1. Ti3P-type Ta3Si, (211) surface plane: ML-r²SCAN γ_surf 2.77 J/m2
2. Pb2SBr2 in Cmcm, No. 63, (001) surface plane: ML-r²SCAN+rVV10 γ_surf 0.29 J/m2